Learned estimates of DFT results (not first-principles results)

LaRu2 in contact with AlN(0001) / ML-r2SCAN with HSE06 band edges (remark: this method failed a lab check) / Schottky barrier Φ_n 2.7 eV
Cd2SnAsP28 (R-3, no. 148) / ML-DFT (r2SCAN) / formation energy 0.0 eV atom⁻¹